β-Al1.5In0.25Ga0.25O3/β-Al0.25In0.25Ga1.5O3 on β-AlIn0.25Ga0.75O3(−201) by an ML model of a dielectric-dependent hybrid with spin–orbit coupling (remark: this method failed a lab check) → valence band offset of the first layer with respect to the second layer -0.33 eV
PbTiO3/BaxSr1−xTiO3 (x = 0.5) on SrSnO3(001) by an ML model of a dielectric-dependent hybrid with spin–orbit coupling (remark: this method failed a lab check) → valence band offset of the first layer with respect to the second layer 0.78 eV